| Formula | Symmetry | Case | Method | Result |
|---|---|---|---|---|
| Sr2In2O5 | Ima2 | at 300 K | ML-r2SCAN | isotopically pure lattice thermal conductivity 2.60 W/(m K) |
| KIrTe2 | R-3m | at a temperature of 300 K | ML-r2SCAN+rVV10 | isotopically pure lattice thermal conductivity 5.5 W/(m K) |
| YSbO4 | P2_1/c | - | ML-r2SCAN | mean lattice thermal conductivity with one isotope of each element at 300 K by the Boltzmann equation in r2SCAN 6.2 W/(m K) |
| Sr7GeTa32O88 | P312 | at a temperature of 300 K | ML-r2SCAN+U | isotopically pure lattice thermal conductivity 1.82 W/(m K) |